Surrogate-model predictions

crystal & method & separation work [J m-2] \\
\hline
Mo3Si(110) covered by HfN(100) & surrogate r²SCAN+rVV10 & 3.42 \\
PtAl(110) covered by ZrRh3(100) & surrogate r²SCAN+rVV10 & 3.93 \\